ML-r²SCAN+rVV10 gives amorphous Hf46Nb35Si19 oxide (remark: a learned potential made the glass) an elastic modulus (E) of 96 GPa.